Rough figures, taken from calculations and perturbed at random.

For Te in place of Ge or Si at the interface of Ge on Si(110) (0.8×10¹⁴ per cm²), the segregation energy (from the interior of Si) expected from approximate r2SCAN meta-GGA is -0.16 eV.
For the P-on-Si substitution with 6 Ti and 2 Si neighbours in the film of the a-Ti0.50Si0.50-on-Si contact (site 13, sample 6), the shift of the electron barrier at the approximate HSE06 with spin–orbit coupling level of theory is about 0.0 eV.
The approximate HSE06 hybrid DFT prediction for the migration barrier (in all three dimensions) of Ag hopping between interstitial positions in fluorite-type calcium fluoride (q = +1) (remark: r2SCAN's barrier changed by -0.33 eV from the smaller supercell to the larger, so it may not be converged in the cell's size) is 2.22 eV.
System: F on O's site next to N on O's site in rutile GeO2 (P42/mnm); functional: approximate HSE06 hybrid DFT; binding energy (positive if they attract) (between neutral defects): about 1.96 eV.
The short answer is that the approximate HSE06 hybrid DFT metastable transition level below conduction band (-1/-2) for Ti vacancy in anatase TiO2 (I41/amd) is about 2.01 eV.
We report the approximate HSE06 hybrid DFT migration barrier (within the (0 0 1) plane) for Cr hopping between interstitial positions in hexagonal boron nitride (q = 0) (remark: At the highest saddle the closed shell isn't the lowest electronic state; If the spin changes on the way, to 4 unpaired electrons, the barrier in r2SCAN could be as low as 0.35 eV; If the spin changes on the way, to 4 unpaired electrons, the barrier in HSE06 could be as low as 0.19 eV; If the spin changes on the way, to 2 unpaired electrons, the barrier in r2SCAN in the smaller cell could be as low as 1.31 eV) as about 1.7 eV.
Approximate r2SCAN+rVV10 | a cubic TiC (100)/fcc Cu (111) stack | work of separation | about 1.99 J/m²
For Cu with In in solid solution (650 K), the free energy of segregation to grain boundaries expected from approximate r2SCAN meta-GGA is -0.50 eV.
